| crystal | space group | functional | elastic stiffness constant C$_{44}$ [GPa] |
|---|---|---|---|
| AlCaInMg | Pmmm | ML-r²SCAN | 37.2 |
| PmSe$_2$Tl | R$\bar{3}$m | ML-r²SCAN+rVV10 | 29.3 |
| CuSnZnZr | Pmmm | ML-r²SCAN | 71.1 |
| RuZr | Pm$\bar{3}$m | ML-r²SCAN | 69.0 |